Machine-learning estimates, not calculations

Q: What does ML-HSE06 give for the 1NN complex of Si substituting for Hf with substitutional Se on the O site in monoclinic HfO2 (P21/c) (remark: shallow levels aren't counted)?
A: The +8/+6 thermodynamic level (from VBM) is 0.31 eV.

Q: What does ML-HSE06 give for Cu on Y's site next to Cu on Y's site in bixbyite Y2O3 (remark: shallow levels aren't counted)?
A: The location of ε(-2/-3) above the valence band edge is 3.17 eV.

Task: estimate the surrogate HSE06 result for a complex of arsenic on the hafnium site and a silicon atom occupying a zirconium site in HfZrO4 (Pc) (an ordered alloy) (remark: shallow levels aren't counted).
Answer: thermodynamic charge transition level (-1/-3) from the valence band 4.78 eV

Q: What does ML-predicted HSE06 give for the Y_Al-F_i complex in θ-Al2O3 (remark: shallow levels aren't counted)?
A: The (+1/0) level measured from the valence band maximum is 0.59 eV.

Q: What does estimated HSE06 give for the first-neighbour pair formed by an extra O atom between lattice sites and one B atom in place of a host Si atom in α-quartz SiO2 (remark: shallow levels aren't counted)?
A: The thermodynamic charge transition level (0/-1) from the valence band is 3.25 eV.

Task: estimate the ML-predicted HSE06 result for the Se_Si substitutional defect directly beside an interstitial H atom in 4H-SiC (remark: shallow levels aren't counted).
Answer: transition level above valence band (+3/+1) 0.6 eV

Q: What does surrogate HSE06 give for an extra, interstitial Fe atom paired with interstitial O in β-Si3N4 (P63/m) (remark: shallow levels aren't counted)?
A: The +1/0 thermodynamic level (from VBM) is 1.66 eV.

Q: What does ML-predicted HSE06 give for an extra, interstitial Be atom beside a Ca_C substitution in diamond (remark: shallow levels aren't counted)?
A: The ε(0/-1) − E_V is 2.84 eV.

Q: What does ML-DFT-HSE06 give for Zr-site Sr next to a vanadium interstitial defect in baddeleyite (zirconium dioxide) (remark: shallow levels aren't counted)?
A: The (-2/-3) thermodynamic transition level above the valence band edge is 5.17 eV.

Q: What does ML-estimated HSE06 give for Ta at a site normally held by Ge in the first coordination shell of a single Ge vacancy in rutile GeO2 (P42/mnm) (remark: shallow levels aren't counted)?
A: The ε(+1/0) above the valence band maximum is 1.06 eV.

Task: estimate the ML-estimated HSE06 result for the Ca_Mo-W_Mo complex in bulk 2H-MoS2 (remark: shallow levels aren't counted).
Answer: position of the -1/-2 level above the VBM 0.59 eV

Task: estimate the ML-HSE06 result for a complex of an interstitial Cl atom and Zn occupying one In site at nearest-neighbour separation in bixbyite In2O3 (remark: shallow levels aren't counted).
Answer: ε(+2/+1) above the valence band maximum 0.27 eV